ML estimates for materials that may not exist.

With ML-DFT (r2SCAN), we obtain for Sr6Ag2C [P21/c] a magnetization M of 0.056 Bohr magnetons per atom.

Calculations on Ge2S4Te [I4/m] with ML-DFT (r2SCAN) yield a wavenumber of the most intense infrared band of 322 1/cm.

Calculations on Ga5SnZn2 [I4/mmm] with ML-DFT (r2SCAN) yield an interband contribution to ε2 at 3 eV of 6.87.

Calculations on C8Li8Lu3Sc [I4/m] with ML-DFT (r2SCAN) yield an interband contribution to ε2 at 3 eV of 5.11.

With ML-r2SCAN+rVV10, we obtain for AlGaAs2(112) [zincblende (110)] with a CaI2(0001) overlayer a shortest distance across the interface of 3.79 Å.

With ML-DFT (r2SCAN), we obtain for Al3Hf2Rh [P63/mmc] a lowest principal unscreened plasma frequency of 2.74 eV.

Calculations on Al2O4Pb [Ama2] with ML-r2SCANh yield an estimated minimum direct band gap of 5.28 eV.

Calculations on Sb at the Si position (SbSi) in Ag2BeSe4Si [I-4] (defect formation energy minimized over growth conditions) with ML-r2SCAN+rVV10 with HSE06 band edges (remark: further charges may be stable) yield a formation energy at the VBM for charge state +1 of -0.09 eV.